- cubic Na(110)/cubic GaSb(111)A interface, coincidence cell 2: ML-r2SCAN+rVV10 with HSE06 band edges (remark: this method failed a lab check) ΦBn 0.4 eV
- tetragonal AgMnPS3 (P4322, #95): ML-r2SCAN meta-GGA hole effective mass 2.6 m0